{"formula": "WB contact on ZnO (000-1)", "xc": "ML-DFT (r2SCAN)", "interfacial energy γ [J/m^2]": 1.24}
{"formula": "SrGa3Ge", "sg": "I4mm", "case": "(100) surface", "xc": "ML-r2SCAN+rVV10", "work function Φ [eV]": 3.77}
{"formula": "Zn7Ga2Ag5Pd3", "sg": "C2/c", "xc": "ML-DFT (r2SCAN)", "formation energy [eV/atom]": -0.20}
{"formula": "triclinic chromium(II) phosphate (1 0 2) surface", "sg": "#2", "xc": "ML-r2SCAN+U", "ionisation energy [eV]": 4.96}
{"formula": "monoclinic SrCuScSe3", "sg": "#11", "xc": "ML-hybrid DFT (HSE06)", "predicted E_gap [eV]": 1.27}
{"formula": "hexagonal PbI2 (0001) [4H polytype] with a L12 ScRh3 (100) overlayer", "xc": "ML-r2SCAN+rVV10 with HSE06 band edges", "remark": "this method failed a lab check", "n-type barrier height [eV]": 0.42}
{"formula": "MgTcF6", "sg": "R-3", "xc": "ML-r2SCAN+U", "electron effective mass [m₀]": 17.2}
{"formula": "Ni (111) deposited on CuAlO2 (01−12)", "xc": "ML-r2SCAN+rVV10 with HSE06 band edges", "n-type barrier height [eV]": 1.84}
{"formula": "amorphous Al51Si45La4 oxide", "xc": "ML-DFT (r2SCAN)", "remark": "a learned potential made the glass", "E_form [eV/atom]": -3.04}
{"formula": "triclinic C9H14N2O2S2 (1 2 2) surface", "sg": "#2", "case": "from the bulk band edges", "xc": "ML-hybrid DFT (HSE06)", "ionisation energy [eV]": 6.04}
{"formula": "cubic LaGa3Cu2Ir8Au2", "sg": "#216", "xc": "ML-DFT (r2SCAN)", "Drude plasma energy ħΩ_p [eV]": 3.30}
{"formula": "Zr4In3", "sg": "P6122", "case": "(0001) surface", "xc": "ML-RPBE", "DFT-RPBE adsorption energy E_ads of O [eV]": -2.98}
{"formula": "orthorhombic Ba2VN3", "sg": "#64", "case": "interstitial N (N_i)", "xc": "ML-r2SCAN with HSE06 band edges", "remark": "further charges may be stable", "E(0/+) - E_VBM [eV]": 0.63}
{"formula": "a-Zr0.36Ta0.35Al0.29O2.03", "xc": "ML-r2SCAN with HSE06's shift", "remark": "a learned potential made the glass; this method failed a lab check", "predicted optical band gap E_g from the Tauc plot [eV]": 4.93}
{"formula": "orthorhombic Pd5PtIn2", "sg": "#55", "xc": "ML-DFT (r2SCAN)", "bulk modulus B_0 [GPa]": 167}
{"formula": "GdFeO3-type NaPaO3", "xc": "ML-DFT (r2SCAN)", "electron effective mass [m₀]": 17.0}
{"formula": "Fd-3m LaNi2(110) on F-43m SiGe(110)", "xc": "ML-r2SCAN+rVV10", "remark": "this method failed a lab check", "W_sep [J/m^2]": 3.02}
{"formula": "trigonal SiTe2 (0001) deposited on tetragonal CaMoO4 (001)", "xc": "ML-r2SCAN+rVV10", "remark": "this method failed a lab check", "W_sep [J/m^2]": 0.28}
{"formula": "LaSi contact on GaSb (110)", "xc": "ML-DFT (r2SCAN)", "interfacial energy γ [J/m^2]": -0.47}
{"formula": "tetragonal AgGa3As2Te2 (1 0 0) surface", "sg": "#115", "xc": "ML-RPBE", "DFT-RPBE adsorption energy E_ads of O [eV]": 0.88}
{"formula": "orthorhombic Gd14In2Ir7O36 (1 1 2) surface", "sg": "#47", "xc": "ML-DFT (r2SCAN)", "E_surf [J/m^2]": 1.35}
{"formula": "hexagonal yttrium fluoride", "sg": "#176", "case": "O atom occupying a F lattice site (O_F), at the chemical potential limit most favorable to the defect", "xc": "ML-r2SCAN with HSE06 band edges", "remark": "further charges may be stable", "midgap formation energy [eV]": 0.75}
{"formula": "amorphous silicon magnesium barium aluminum oxynitride (Mg/(Si+Mg+Ba+Al) = 0.15, Ba/(Si+Mg+Ba+Al) = 0.13, Al/(Si+Mg+Ba+Al) = 0.05, N/(N+O) = 0.2)", "xc": "ML-r2SCAN+rVV10", "remark": "a learned potential made the glass", "E_form [eV/atom]": -2.64}
{"formula": "monoclinic Sr3Si2As4", "sg": "#14", "xc": "ML-DFT (r2SCAN)", "ε(0)": 14.3}